Compound; Symmetry; Functional; Static k value
Ba3Si6O7(CBr2)2Br4; P1; ML-PBE0; 7.1
LuCaNaF₆; P3, trigonal; ML-DFT (r2SCAN); 9.5
Al₂MgTe₄; I4̄, tetragonal; ML-r2SCAN and r2SCAN+rVV10; 8.7
BGO (Bi₄Ge₃O₁₂); -; ML-r2SCANh; 14.9
TiVO₅H; P1̄, triclinic; ML-r2SCAN+U+rVV10 and HSE06; 21.1
Zn₂Ag₃KCl₈; P4̄3m, cubic; ML-r2SCANh; 6.55
Ga₂Cs₃AsSe₇; Pmma, orthorhombic; ML-r2SCAN and r2SCAN+rVV10; 8.0
SnPt₃₁S₃₂; Imm2, orthorhombic; ML-HSEsol; 13.3
Ti4Ge4Te3Se9; R-3; ML-r2SCANh; 41.2
W₃Sb₂O₁₂; P3̄m1, trigonal; ML-DFT (r2SCAN); 13.5
Sc₂Te₂Se; P6₃/mmc, hexagonal; ML-r2SCAN and r2SCAN+rVV10; 20.0
CaSr₂BaSe₄; P2/m, monoclinic; ML-r2SCAN and r2SCAN+rVV10; 11.4